These calculated values have been blurred a little, so none is exact

compound  symmetry  case  method  remark  result
hexagonal GaN  -  Cd on the Ga sublattice immediately neighbouring the C-on-Ga substitution  approximate HSE06  -  charge-neutral pair binding energy 3.63 eV
ferroelectric orthorhombic HfO2  -  substitutional Sr on the Hf sublattice beside N substituting for O  approximate HSE06  -  fixed-charge binding energy (q = -2) 0.27 eV
Hf0.5Zr0.5O2 in hafnia's polar orthorhombic form, with Hf and Zr in alternate (001) planes  -  complex of a N_O substitution and substitutional N on the O sublattice  approximate HSE06  -  reaction energy gain for N_O(+1) + N_O(+2) → N_O–N_O(+3) 3.46 eV
cubic GaP  -  O_P-Si_Ga pair  approximate HSE06  -  binding energy evaluated at mid-gap 0.84 eV
theta-Al2O3  C2/m  1NN complex of Mg on the Al sublattice with substitutional Ga on the Al site  approximate HSE06  -  binding energy of the complex formed via Ga_Al(0) + Mg_Al(-1) → Ga_Al–Mg_Al(-1) -0.56 eV
alpha-quartz SiO2  P3221  complex of substitutional S on the O site and F on the O sublattice at nearest-neighbour separation  approximate HSE06  the host may rearrange around F_O–S_O(+2)  binding energy for F_O(+1) + S_O(+1) → F_O–S_O(+2) -0.28 eV
bixbyite In2O3  Ia-3  empty O lattice site next to a vacancy on the O sublattice  approximate HSE06  -  stabilization energy of the pair in v_O(+1) + v_O(+1) → v_O–v_O(+2) 1.17 eV
zinc-blende CdTe  -  Ag_Cd-P_Te pair  approximate HSE06  the host may rearrange around P_Te(+1)  binding energy evaluated at the valence band's top 0.64 eV
InGaZnO4  P2/m  F on O's site next to Li on Zn's site, an ordered alloy  approximate HSE06  -  energy gain upon F_O(+1) + Li_Zn(0) → F_O–Li_Zn(+1) 0.07 eV
4H-SiC  -  Cl occupying one C site and Al on the Si sublattice side by side  approximate HSE06  -  reaction energy gain for Al_Si(-1) + Cl_C(+3) → Al_Si–Cl_C(+2) 1.96 eV
bulk hexagonal BN  -  complex of Al replacing a B atom and an O atom occupying a N site  approximate HSE06  some electrons of Al_B(-2) may be the host's own  pair binding energy for a Fermi level at the conduction band's bottom 2.55 eV
zinc-blende GaAs  F-43m  nearest-neighbor pair of interstitial lithium and substitutional gallium on the arsenic sublattice  approximate HSE06  -  Fermi-level-dependent binding energy at the conduction band's bottom 1.04 eV
wurtzite AlN  -  Ge_Al-Zr_Al pair  approximate HSE06  -  Fermi-level-dependent binding energy at the valence band's top -0.29 eV
β-Ga2O3  -  carbon in place of one oxygen atom next to sulfur at an oxygen site  approximate HSE06  C_O–S_O(+4) may not be converged; the host may rearrange around C_O–S_O(+4)  association energy for C_O(+4) + S_O(0) → C_O–S_O(+4) -0.5 eV
quartz-type GeO2  -  nearest-neighbor pair of a Si_Ge substitution and Si in place of one Ge atom  approximate HSE06  -  energy gain upon Si_Ge(0) + Si_Ge(0) → Si_Ge–Si_Ge(0) -0.17 eV
diamond cubic Si  Fd-3m  nearest-neighbor pair of a vacancy on the Si site and Zn at a Si site  approximate HSE06  -  neutral complex dissociation energy 2.31 eV
monoclinic ZrO2  -  La on Zr's site next to N on O's site  approximate HSE06  the host may rearrange around La_Zr–N_O(+5); La_Zr–N_O(+5) may not be converged  pair binding energy (La_Zr(0) + N_O(+5) → La_Zr–N_O(+5)) 1.44 eV
rock-salt MgO  -  empty O lattice site paired with Al on the Mg sublattice at nearest-neighbour distance  approximate HSE06  -  binding energy of the neutral pair 0.05 eV
zinc-blende InP  -  P on the In sublattice as a nearest neighbour of substitutional N on the P site  approximate HSE06  -  fixed-charge binding energy (q = 0) 0.66 eV
C  Fd-3m  O_C-C_i pair  approximate HSE06  -  pair binding energy for a Fermi level at the conduction band's bottom 7.56 eV
2H-WS2  P63/mmc  Mo at a W site next to the W vacancy  approximate HSE06  -  binding energy of the 0 complex -0.33 eV